{"compound": "WO5Se", "space_group": "P2_1/c, no. 14", "method": "ML-r²SCAN+D4", "static dielectric constant ε_0": 19}
{"compound": "Zn2Mg5Ba2Si2O13", "space_group": "C2/c, no. 15", "method": "ML-DFT-r2SCAN", "static dielectric constant ε_0": 11}
{"compound": "Mn3As4PdO14", "space_group": "P-3m1, no. 164", "method": "ML-PBEsol+U", "static dielectric constant ε_0": 12}
{"compound": "Mg7Hf2GeS3O22", "space_group": "P-1, no. 2", "method": "ML-DFT-r2SCAN", "static dielectric constant ε_0": 11}